Estimates, from a fitted model

Columns: ML-estimated band gap [electronvolts]; ML-estimated incompressibility [GPa]; ML-estimated formation enthalpy [eV/at.]; ML-estimated volume per atom [Å^3]; ML-estimated thermal conductivity [W/(m K)]
La2.88Sc0.12CuGeSe7 1.90 57 -1.58 25.1 0.78
Cu0.5Si0.17Ge0.83Pb1.75S4 1.63 40 -0.52 23.4 0.57
Fe1.97Pb0.03O3 2.14 210 -1.70 10.18 9.4
SrCa4Ce2Te8 1.68 38 -1.79 33.5 0.94
Ti0.085Nb0.765CoSb 0.45 150 -0.37 17.62 4.88
NaSmSe3 1.60 34 -1.48 26.1 0.93
Ba3Li5LaAg8S11 2.26 49 -1.19 21.4 0.56
Li2PdSe2 1.14 42 -0.92 18.67 2.16
C0.1Ge0.9 0.67 90 0.07 20.1 9.7
MgAg2GeSe4 1.85 49 -0.54 25.2 0.51
LaLuTe3 0.70 50 -1.63 32.3 0.94
Cs3Bi1.8Sb0.2Br9 2.56 13 -1.35 38.5 0.232
Te0.3Si0.7O2 5.17 45 -2.44 13.48 3.17
orthorhombic Eu0.8Ho0.2H2 (Pnma, no. 62) 1.48 44 -0.69 13.44 2.96
K2.05Mn0.98Ge0.891Sn0.099Se4 2.05 22 -0.95 28.5 0.90
Si0.98Ge0.02O2 8.50 41 -3.12 12.92 5.3
EuYbAgSe3 1.57 51 -1.63 25.0 0.95
La6MgPb2S14 2.12 60 -1.90 24.1 0.82
Ca3Co2S6 1.22 59 -1.46 21.1 1.96
Te2MoO8 3.05 49 -1.41 13.80 2.58
Be2CrFeBi2S8 0.76 55 -0.72 19.92 1.11
Ca0.97Yb0.03RbI0.6Br2.4 5.64 17 -2.19 37.2 0.77
Rb0.96K0.04Ta3O8 3.99 110 -2.99 14.58 2.42
Ca0.2Ba0.8MnO3 2.18 110 -2.58 12.78 2.15